Task: estimate the ML-r2SCAN+rVV10 shifted to the HSE06 gap result for TaTl2PS2I8 in P1.
Answer: optical absorption coefficient for vertical transitions at a wavelength of 589 nm 1.2 per μm

Task: estimate the ML-r2SCAN shifted to the HSE06 gap result for CuY3O2S3 in Pnma, orthorhombic.
Answer: optical absorption coefficient for vertical transitions at a wavelength of 589 nm 0.0 per μm

Task: estimate the ML-r2SCAN shifted to the HSE06 gap result for BeRbHF2 in P4/mmm, tetragonal.
Answer: optical absorption coefficient for vertical transitions at a wavelength of 589 nm 0.0 per μm

Q: What does ML-r2SCAN+rVV10 shifted to the HSE06 gap give for Er2PbSe4 in Pnma, orthorhombic?
A: The optical absorption coefficient for vertical transitions at a wavelength of 589 nm is 0.0 per μm.

Q: What does ML-r2SCAN shifted to the HSE06 gap give for Sc2CdS4 in Pnma, orthorhombic?
A: The optical absorption coefficient for vertical transitions at a wavelength of 589 nm is 0.0 per μm.

Q: What does ML-r2SCAN+U+rVV10 shifted to the HSE06 gap give for UTlK2Br6 in P-1, triclinic?
A: The optical absorption coefficient for vertical transitions at a wavelength of 589 nm is 0.0 per μm.

Q: What does ML-r2SCAN+rVV10 shifted to the HSE06 gap give for CsY6NiI10Br2 in P-1?
A: The optical absorption coefficient for vertical transitions at a wavelength of 589 nm is 8.4 per μm.

Task: estimate the ML-r2SCAN+rVV10 shifted to the HSE06 gap result for C13H20BrMgO2 in P-1.
Answer: optical absorption coefficient for vertical transitions at a wavelength of 589 nm 0.0 per μm

Q: What does ML-r2SCAN+U shifted to the HSE06 gap give for Ca3Cu3P4O16 in P-1, triclinic?
A: The optical absorption coefficient for vertical transitions at a wavelength of 589 nm is 0.0 per μm.

Q: What does ML-r2SCAN shifted to the HSE06 gap + spin-orbit coupling give for GaSiSe in P1, triclinic?
A: The optical absorption coefficient for vertical transitions at a wavelength of 589 nm is 2.0 per μm.

Task: estimate the ML-r2SCAN+rVV10 shifted to the HSE06 gap result for In4CuTl3Se8 in P21, monoclinic.
Answer: optical absorption coefficient for vertical transitions at a wavelength of 589 nm 5.5 per μm

Task: estimate the ML-r2SCAN shifted to the HSE06 gap + spin-orbit coupling result for NpBiPb2O6 in Fm-3m, cubic.
Answer: optical absorption coefficient for vertical transitions at a wavelength of 589 nm 1.5 per μm